Estimated by a model fitted to DFT

estimated r2SCAN+rVV10 predicts that fcc Cu(111)/hexagonal Ti(10$\bar{1}$1) has a work of separation of 3.97 J/m².
estimated r2SCAN+rVV10 gives I4/mmm TaNi2(112) on Pm-3m FeRh(110) a work of separation of 4.07 J/m².
estimated r2SCAN+rVV10 gives rutile-type IrO$_2$(100)/CuAu-type NbIr(101) a work of separation of 4 J/m².
estimated r2SCAN+rVV10 predicts that Pm-3m LaMg(110) on P43212 Cu2S(100) (remark: this method failed a lab check: work of separation) has a work of separation of 2.67 J/m².
estimated r2SCAN+rVV10 gives D019 Ti$_3$Al(0001)/face-centered cubic Al(100) a work of separation of 3.45 J/m².
estimated r2SCAN+rVV10 predicts that tetragonal Ba$_2$OTe(001)/tetragonal SnF$_4$(001) has a work of separation of 0.33 J/m².
estimated r2SCAN+rVV10 gives Im-3m Nb(100) on Fm-3m Pt(100) a work of separation of 5.47 J/m².
estimated r2SCAN+rVV10 gives orthorhombic Ru$_5$Si$_3$(010)/hexagonal Pr(0001) a work of separation of 3.68 J/m².